Calculated results with some random noise added

## La2O3, interstitial Hf atoms with charge +4, hexagonal
approximate HSE06 results
migration barrier (within the (0 0 1) plane): 1.17 eV

## fcc Ir, In_Ir + V_Ir complex
approximate r2SCAN results
migration barrier (in all three dimensions): 2.77 eV

## YF3, S interstitial [-2], orthorhombic
approximate r2SCAN results
migration barrier (within the (1 0 0) plane): 1.23 eV

## m-HfO2, In substituting for Hf with substitutional Lu on the Hf site as its nearest neighbour
approximate HSE06 results
remark: the host may rearrange around In_Hf–Lu_Hf(0)
0/-2 level, VBM-referenced: 1.43 eV

## wurtzite GaN, substitutional Be on the Ga sublattice
approximate HSE06 results
0/-1 charge-state transition energy above the VBM: 0.61 eV

## wurtzite ZnO (space group P63mc), Ag on Zn's site next to interstitial Zn
approximate HSE06 results
binding energy (positive if they attract) (between neutral defects): 3.77 eV

## CaF2, Cl interstitial in charge state +1, fluorite-type
approximate r2SCAN results
long-range migration barrier (in all three dimensions): 1.28 eV

## GaSb, interstitial Ti atom, q = +1, zinc-blende, unpaired electrons: 3
approximate r2SCAN results
remark: The search reached its limit of time before it had tried every likely hop, so a lower path is likelier than usual
migration barrier (in all three dimensions): 1.97 eV

## β-Si3N4, Si on N's site next to Ti on Si's site
approximate HSE06 results
depth of the 0/-2 level below the CBM: 1.69 eV

## wurtzite AlN, one N atom in an interstitial position and interstitial N on neighbouring sites
approximate HSE06 results
remark: the host may rearrange around N_i–N_i(-4); N_i–N_i(-4) may not be converged
-2/-4 ionization level above the VBM: 5.6 eV

## α-Al2O3, N replacing an O atom beside substitutional C on the O sublattice
approximate HSE06 results
position of the +2/+1 level above the VBM: 2.88 eV

## alpha-quartz GeO2, complex of aluminum replacing a germanium atom and a nitrogen atom occupying an oxygen site
approximate HSE06 results
complex binding energy, Al_Ge(-1) + N_O(0) → Al_Ge–N_O(-1): -0.46 eV

## bixbyite In2O3 (space group Ia-3), vacancy on the In sublattice and Mo substituting for In side by side
approximate HSE06 results
remark: the host may rearrange around Mo_In–v_In(+3)
reaction energy gain for Mo_In(+3) + v_In(0) → Mo_In–v_In(+3): 1.09 eV

## zircon-type HfSiO4, nearest-neighbor pair of a hydrogen atom at an interstitial site and a vacant oxygen site
approximate HSE06 results
-2/-3 level relative to the VBM: 6.26 eV

## 4H-SiC, mobile interstitial Ta with charge 0, unpaired electrons: 1
approximate r2SCAN results
kinetic barrier to long-range diffusion (within the (0 0 1) plane): 2.2 eV

## zinc-blende CdTe, 1NN complex of interstitial H with the H interstitial
approximate HSE06 results
binding energy of the pair in charge state 0: 1.92 eV

## HfZrO4 (space group Pc), W on Hf's site next to Y on Hf's site, an ordered alloy
approximate HSE06 results
remark: some electrons of W_Hf–Y_Hf(-5) may be the host's own; W_Hf–Y_Hf(-5) may not be converged; some electrons of W_Hf(-6) may be the host's own; W_Hf(-6) may not be converged; the host may rearrange around W_Hf(-6)
binding energy when E_F lies at the conduction band's bottom: -0.18 eV

## Au, diffusing C interstitials, fcc
approximate r2SCAN results
migration barrier (in all three dimensions): 0.53 eV

## zircon, ZrSiO4, Al on Si's site next to N on O's site
approximate HSE06 results
remark: the host may rearrange around Al_Si–N_O(+2)
+2/-1 charge-state transition energy above the VBM: 2.47 eV

## MgO (space group Fm-3m), F_O substitutional defect and Sc substituting for Mg on neighbouring sites
approximate HSE06 results
E(+1/0) − E_VBM: 7.09 eV

## Ga2O3 (space group C2/m), As_int, q = +3, β-phase
approximate r2SCAN results
diffusion barrier (along [0 1 0]): 0.56 eV

## diamond cubic Si (space group Fd-3m), Au on Si's site next to Bi on Si's site
approximate HSE06 results
transition level above valence band (+1/0): 0.09 eV

## C (space group Fd-3m), vacancy of C next to a vacancy of C
approximate HSE06 results
reaction energy gain for v_C(0) + v_C(+1) → v_C–v_C(+1): 4.07 eV

## TiO2 (space group I41/amd), interstitial Zr [+4], anatase
approximate r2SCAN results
migration barrier (in all three dimensions): 2.13 eV